Estimated by a model fitted to DFT

| Compound | Method | Remark | Work of separation [J/m²] |
|---|---|---|---|
| TiRu (100)/Sr3As4 (010) junction | surrogate r²SCAN+rVV10 | this method failed a lab check: work of separation | 3.01 |
| Cmcm YGe(010) on Cmcm VB(111) | surrogate r²SCAN+rVV10 | - | 3.01 |